Learned estimates of DFT results for known or invented materials

[ML-r2SCAN+rVV10] NaCl-type cesium iodide: vibrational Helmholtz free energy at 200 K = -46 meV per atom
[ML-r²SCAN] Ti5B6 (titanium boride) in Cmmm: vibrational Helmholtz free energy at 200 K = 82 meV per atom
[ML-r²SCAN] Rb3FeO3 in C2/m: vibrational Helmholtz free energy at 200 K = 14 meV per atom
[ML-r²SCAN] ZrAl9Zn3Ga15O41 in Ia-3d: vibrational Helmholtz free energy at 200 K = 70 meV per atom
[ML-r²SCAN] C7H6ClNO5 in P21: vibrational Helmholtz free energy at 200 K = 176 meV per atom
[ML-r²SCAN] Bi3Sb5O12 in I-43m: vibrational Helmholtz free energy at 200 K = 33 meV per atom
[ML-r2SCAN+rVV10] Sc2In2Ni2SnS10 in Amm2: vibrational Helmholtz free energy at 200 K = 21 meV per atom
[ML-r²SCAN] BaNi2Sb2 (barium nickel antimonide) in I4/mmm: vibrational Helmholtz free energy at 200 K = -14 meV per atom
[ML-r²SCAN] Y3S4Br in P2/c: vibrational Helmholtz free energy at 200 K = 12 meV per atom
[ML-r²SCAN] LaAl7N8 in Cm: vibrational Helmholtz free energy at 200 K = 84 meV per atom
[ML-r²SCAN] CaVP2O7 in P-1: vibrational Helmholtz free energy at 200 K = 83 meV per atom
[ML-r²SCAN] Th2N2Te in I4/mmm: vibrational Helmholtz free energy at 200 K = 23 meV per atom
[ML-r²SCAN] CrBON in Pmc21: vibrational Helmholtz free energy at 200 K = 98 meV per atom
[ML-r2SCAN+rVV10] K3Li6TlPo2Sb4 in P1: vibrational Helmholtz free energy at 200 K = -4 meV per atom
[ML-r²SCAN] Zn2LuTaO6 (zinc lutetium tantalum oxide) in P21/c: vibrational Helmholtz free energy at 200 K = 47 meV per atom
[ML-r²SCAN] SnHfO4 (tin hafnium oxide) in I41/amd: vibrational Helmholtz free energy at 200 K = 57 meV per atom
[ML-r²SCAN] Sr5Ir2O10 in C2221: vibrational Helmholtz free energy at 200 K = 38 meV per atom
[ML-r²SCAN] LaBiRuO5 (lanthanum bismuth ruthenium oxide) in C2: vibrational Helmholtz free energy at 200 K = 40 meV per atom
[ML-r2SCAN+U] Tl6ZnFe6F24 (thallium zinc iron fluoride) in P-31m: vibrational Helmholtz free energy at 200 K = 14 meV per atom
[ML-r²SCAN] CuGaTeSe in Cc: vibrational Helmholtz free energy at 200 K = -3 meV per atom
[ML-r²SCAN] CsLiN2H4S2O6 in P21: vibrational Helmholtz free energy at 200 K = 137 meV per atom
[ML-r²SCAN] ZrNbCo2Sb2 in Pmn21: vibrational Helmholtz free energy at 200 K = 13 meV per atom
[ML-r2SCAN+rVV10] Ag2CdSiTeS3 in Imma: vibrational Helmholtz free energy at 200 K = 2 meV per atom
[ML-r²SCAN] Th2N2Se in I4/mmm: vibrational Helmholtz free energy at 200 K = 26 meV per atom